Estimates, from a fitted model

Under ambient conditions, Ag2EuSnTe4 has an ML-estimated lattice component of the thermal conductivity of 0.195 W/(m K).